Properties predicted by machine learning for materials that may not exist (not simulated directly):

- LiMg2VNi2 [I4_1/amd]: ML-r²SCAN mean ε2 over 800–2500 nm (interband only, no Drude term) 35.9